Estimates, from a fitted model

ML-estimated average volume per atom [Å³]
CaHo2NiO5: 12.3
K4Cu4Br10O: 28
Au2ZrBr6: 30
Sc2Fe21H6: 10.7
LiNa2HoP2O8: 11.9
CeNdO3: 15.7
Sr3ZnNb2O9: 12.9
Ba8Co2IrSe6O24: 15.8
Ba3Ge4O11: 16.8
Sr2As3Pb3IO12: 16.6
As2N5: 14.5
K4Mg3F10: 13.6
Sr3DyP2O9: 13.7
LiZr2PdF11: 13.9
CoNbSi: 13.4
YGa3: 19.3
BaNd1.2Gd0.8BeO5: 13.6
Nb0.25Ta0.75SnO3: 14.9
Rb2SCl6: 27
Ni3As6O13: 13.5
KCdAg3C6N6: 20
Sr3Si2Hg3Se6O28: 13.7
C6H2ONI2F3: 15.6
bismuth selenide chloride: 27